Machine-learning estimates, not calculations

## HfZrO4 (space group No. 7), Ga(Hf)-Na(i), an ordered alloy
estimated DFT-HSE06 results
complex binding energy (positive if bound) for Ga(Hf)′′′ + Na(i)• ⇌ (Ga(Hf)–Na(i))′′: 1.22 eV

## α-GaN, C(N)-Ca(Ga)
ML-estimated DFT-HSE06 results
complex binding energy (positive if bound) for C(N)• + Ca(Ga)• ⇌ (C(N)–Ca(Ga))••: 2.18 eV